Estimated by a model fitted to DFT

At the surrogate HSE06 level, diffusing Pd interstitials with charge 0 in tetragonal ZrO2 shows a kinetic barrier to long-range diffusion of 1.26 eV.

According to ML-estimated HSE06, the 0 state of B in interstitial configuration in GaSb (space group F-43m) (zinc-blende) has an energy barrier for diffusion (excluding formation) of 0.87 eV.

At the estimated r2SCAN level, mobile interstitial Ti carrying total charge +2 in YOF (space group R-3m) (rhombohedral) shows a migration barrier of 1.5 eV.

At the ML-r2SCAN level, Au migration by the interstitial mechanism in ZnTe (space group F-43m) (zinc-blende, charge +1) shows a migration enthalpy of 0.37 eV.

At the ML-r2SCAN level, Pd atom at an interstitial site [+1] in ZnSe (space group F-43m) (zinc-blende) shows a diffusion barrier of 0.33 eV.

At the ML-estimated r2SCAN level, the interstitial Fe atom in the +3 charge state in polar orthorhombic HfO2 shows a migration barrier of 2.95 eV.

At the ML-predicted r2SCAN level, interstitial Ti in charge state +2 in Cu2O (cuprite) shows a long-range migration barrier of 0.69 eV.

At the ML-r2SCAN level, Br_Te with a neighbouring V_Te [+2] in CdTe (space group F-43m) (zinc-blende) shows a long-range migration barrier of 1.37 eV.

According to estimated r2SCAN, Ge_i carrying total charge +2 in HfSiO4 (zircon-type) has a migration enthalpy of 0.71 eV.

At the ML-HSE06 level, mobile interstitial I [+1] in AlAs (space group F-43m) (zinc-blende) shows a kinetic barrier to long-range diffusion of 1.43 eV.

At the ML-r2SCAN level, interstitial Sb [+3] in wurtzite AlN shows a long-range migration barrier of 1.98 eV.

At the ML-HSE06 level, W in interstitial configuration in the +2 charge state in Sc2O3 (space group Ia-3) (bixbyite) shows an activation energy for migration of 2.44 eV.